Machine-learning estimates, not calculations

With ML-predicted r2SCAN+rVV10, we obtain for F-43m AlP(110) on Fd-3m ZnRh2O4(111) a separation work of 1.9 J/m2.
Calculations on Pm-3m TmTl(100) on P21/c MoO2(100) with ML-predicted r2SCAN+rVV10 yield a separation work of 3.7 J/m2.
With ML-predicted r2SCAN+rVV10, we obtain for NbSe3(10-1) [P2_1/m]/ThO2(111) [Fm-3m] (remark: this method failed a lab check: work of separation) a separation work of 0.4 J/m2.
With ML-predicted r2SCAN+rVV10, we obtain for Cu(111) [Fm-3m]/ThIr5(0001) [P6/mmm] a separation work of 4.1 J/m2.
Calculations on Fm-3m Al(111) on Fm-3m SrCl2(111) with ML-predicted r2SCAN+rVV10 (remark: this method failed a lab check: work of separation) yield a separation work of 0.3 J/m2.
Calculations on R-3c LaAlO3(11-20) on I4/mmm CsAuCl3(112) with ML-predicted r2SCAN+rVV10 yield a separation work of 0.8 J/m2.
Calculations on TbAs(100) [Fm-3m]/Ba3MgNb2O9(01-11) [P-3m1] with ML-predicted r2SCAN+rVV10 (remark: this method failed a lab check: work of separation) yield a separation work of 1.9 J/m2.
With ML-predicted r2SCAN+rVV10, we obtain for Hf(10-11) [P6_3/mmc]/Ta3B2(100) [P4/mbm] a separation work of 4.6 J/m2.
Calculations on Co(100) [Fm-3m]/Cr3C2(101) [Pnma] with ML-predicted r2SCAN+rVV10 yield a separation work of 4.5 J/m2.
With ML-predicted r2SCAN+rVV10, we obtain for Cmcm Sr3Sn2O7(100) on Fm-3m SrO(100) a separation work of 0.6 J/m2.
With ML-predicted r2SCAN+rVV10, we obtain for MgPd(110) [Pm-3m]/SrMg2N2(0001) [P-3m1] (remark: this method failed a lab check: work of separation) a separation work of 1.3 J/m2.
Calculations on Pm-3n Mo3Ga(111) on P63/mmc Ti2GaN(0001) with ML-predicted r2SCAN+rVV10 yield a separation work of 4.4 J/m2.
With ML-predicted r2SCAN+rVV10, we obtain for Hf2Te(001) [C2/m]/PtSe2(0001) [P-3m1] a separation work of 0.8 J/m2.
With ML-predicted r2SCAN+rVV10, we obtain for Mo(100) [Im-3m]/BaSnF6(11-20) [R-3] (remark: this method failed a lab check: work of separation) a separation work of 1.2 J/m2.
With ML-predicted r2SCAN+rVV10, we obtain for Co(10-11) [P6_3/mmc]/Cu(100) [Fm-3m] a separation work of 3.6 J/m2.
Calculations on Pm(0001) [P6_3/mmc]/W5Si3(100) [I4/mcm] with ML-predicted r2SCAN+rVV10 yield a separation work of 3 J/m2.
With ML-predicted r2SCAN+rVV10, we obtain for Pm-3m CoGa(110) on Pnma LaRhO3(100) (remark: this method failed a lab check: work of separation) a separation work of 2 J/m2.
With ML-predicted r2SCAN+rVV10, we obtain for ZnS(110) [F-43m]/RbNdO2(10-14) [R-3m] a separation work of 0.6 J/m2.
With ML-predicted r2SCAN+rVV10, we obtain for Sb2TeSe2(0001) [R3m]/Cs2GeF6(111) [Fm-3m] a separation work of 0.2 J/m2.
With ML-predicted r2SCAN+rVV10, we obtain for Fd-3m LaRu2(111) on Fm-3m NiSi2(110) a separation work of 2.6 J/m2.
Calculations on InTaO4(010) [P2/c]/Na2PtO2(011) [Immm] with ML-predicted r2SCAN+rVV10 yield a separation work of 1.2 J/m2.
With ML-predicted r2SCAN+rVV10, we obtain for Ta2Se(001) [P4/nmm]/AlTi4N3(0001) [P6_3/mmc] a separation work of 2.2 J/m2.
With ML-predicted r2SCAN+rVV10, we obtain for V2O5(001) [P2_1/m]/SrY2O4(100) [Pnma] a separation work of 0.8 J/m2.
Calculations on Ru5Si3(100) [Pbam]/TaSi2(0001) [P6_422] with ML-predicted r2SCAN+rVV10 yield a separation work of 4.9 J/m2.
Calculations on NbRh3(100) [Pm-3m]/Pd4Se(100) [P-42_1c] with ML-predicted r2SCAN+rVV10 yield a separation work of 5.1 J/m2.
With ML-predicted r2SCAN+rVV10, we obtain for Zn2SnO4(001) [Imma] [spinel (100)]/Cu2CdGeTe4(001) [I-42m] a separation work of 0.9 J/m2.
Calculations on TiSe(10-10) [P6_3/mmc]/CdTe(110) [F-43m] with ML-predicted r2SCAN+rVV10 (remark: this method failed a lab check: work of separation) yield a separation work of 0.7 J/m2.
With ML-predicted r2SCAN+rVV10, we obtain for Y(0001) on NiGe(111) (MnP structure) (remark: this method has passed no lab check, and failed one on pairs that react) an ideal work of separation (W_sep) of 3.1 J/m2.
Calculations on Al(111) [Fm-3m]/TiSe2(0001) [P-3m1] with ML-predicted r2SCAN+rVV10 yield a separation work of 0.8 J/m2.
With ML-predicted r2SCAN+rVV10, we obtain for Ni3Sn4(001) [C2/m]/SrZrO3(110) [Pm-3m] (remark: this method failed a lab check: work of separation) a separation work of 1 J/m2.
Calculations on P6/mmm YCo5(10-10) on P-3m1 CaMg2As2(0001) with ML-predicted r2SCAN+rVV10 (remark: this method failed a lab check: work of separation) yield a separation work of 2.1 J/m2.
With ML-predicted r2SCAN+rVV10, we obtain for I-4 Cu2ZnSnS4(100) on C2/c BiO2(100) a separation work of 0.3 J/m2.